Estimated by a model fitted to DFT

According to surrogate r²SCAN+rVV10, P63/mmc Hf2S(0001) on P6/mmm ThIr5(0001) has a work of separation of 6.21 J/m².
At the surrogate r²SCAN+rVV10 level, Cccm SrGa2Te4(010) on P-3m1 La2O3(0001) shows a work of separation of 0.6 J/m².